Ge3 Nb12 W1 in Pmmm
functional: ML-DFT (r2SCAN)
total density of states (TDOS) at E_F: 0.81 per eV per atom

B5 C7 Li2 in Pmm2
functional: ML-DFT (r2SCAN)
total density of states (TDOS) at E_F: 0.143 per eV per atom

Au1 Ca2 In3 in Cm
functional: ML-DFT (r2SCAN)
total density of states (TDOS) at E_F: 0.361 per eV per atom

B1 Ba2 Pt6 Si1 in R3̄m
functional: ML-DFT (r2SCAN)
total density of states (TDOS) at E_F: 0.311 per eV per atom

La4Ga8AgPd3 in P6/mmm
functional: ML-DFT (r2SCAN)
total density of states (TDOS) at E_F: 0.548 per eV per atom

Pt1 Sr6 Zn1 in P3̄1c
functional: ML-DFT (r2SCAN)
total density of states (TDOS) at E_F: 0.73 per eV per atom

Nb1 Pd1 Ti2 in Fm3̄m
functional: ML-r²SCAN+rVV10
total density of states (TDOS) at E_F: 0.99 per eV per atom

Au2 Ge1 S2 Te3 in P2/m
functional: ML-DFT (r2SCAN)
total density of states (TDOS) at E_F: 0.130 per eV per atom